# ML estimates (not calculations)

[ML-DFT (r2SCAN)] Sc2Ni6B (R-3m), (0001) surface: electron work function = 4.32 eV
[ML-r2SCAN+rVV10] BaI3 (Cmcm), (131) surface: electron work function = 5.36 eV
[ML-DFT (r2SCAN)] Mg2Co (C2/m), (100) surface: electron work function = 3.44 eV
[ML-DFT (r2SCAN)] Ti4AuB7 (P-3m1), (01-11) surface: electron work function = 4.35 eV
[ML-DFT (r2SCAN)] Hf4Nb4Si6Ge3 (Fmmm), (113) surface: electron work function = 4.26 eV
[ML-DFT (r2SCAN)] TiRh7 (P4/mmm), (312) surface: electron work function = 4.62 eV
[ML-r2SCAN+rVV10] Ag3Bi4Mo4O23 (R3m), (11-20) surface: electron work function = 6.50 eV
[ML-DFT (PBEsol)] RhCu8 (I4/mmm), (110) surface: electron work function = 4.72 eV
[ML-r2SCAN+rVV10] BaCu3 (R-3m), (11-20) surface: electron work function = 2.89 eV
[ML-DFT (r2SCAN)] ZrTeSiAs (P4/nmm), (110) surface: electron work function = 4.47 eV
[ML-r2SCAN+rVV10] Zr6Zn5Sn (Immm), (100) surface: electron work function = 4.21 eV
[ML-DFT (r2SCAN)] YCaZnIn (F-43m), (110) surface: electron work function = 3.45 eV